Estimates, from a fitted model

For each compound: ML-estimated energy gap [eV]; ML-estimated atomic volume [Å³]
Ba$_{2}$ZnSO$_{6}$ 5.5, 14.24
Mn$_{2}$HgAsS$_{7}$ 1.9, 22.1
Nd$_{9.96}$Er$_{0.04}$Se$_{14}$O 2.0, 25.2
Ga0.9Al0.1N 3.5, 11.42
KSiBO$_{4}$ 7.6, 11.92
TlLu$_{0.8}$Er$_{0.2}$Te$_{2}$ 1.0, 32.7
Ag1.38Cu0.4Se 0.63, 20.1
Al2GeO4 4.6, 12.28
BaTmAgSe$_{3}$ 2.1, 26.2
AgBiTe$_{2}$Se$_{8}$ 1.0, 27.4
In$_{8}$S$_{3.6}$Te$_{11.4}$ 1.2, 31.3
CsSn$_{0.76}$Ge$_{0.24}$Br$_{3}$ 1.9, 38.0
CuGa$_{0.97}$Al$_{0.03}$Se$_{2}$ 1.7, 21.8
Ag2HgSeI2 2.1, 31.6
Cu$_{4}$NiSi$_{2}$S$_{6.5}$Se$_{0.5}$ 1.4, 17.86
Si2Pt3I20 1.2, 38.8